{"formula": "MgCd4S5", "sg": "I-4", "case": "Ga on Cd's site, in the growth that favours it most", "xc": "ML-r²SCAN+rVV10 with HSE06 band edges", "remark": "further charges may be stable", "defect formation energy at mid-gap [eV]": -0.49}
{"formula": "Er3CuSnS7", "sg": "P6_3", "case": "point defect Te_S, in the growth that favours it most", "xc": "ML-r²SCAN with HSE06 band edges", "remark": "further charges may be stable", "defect formation energy at mid-gap [eV]": 0.92}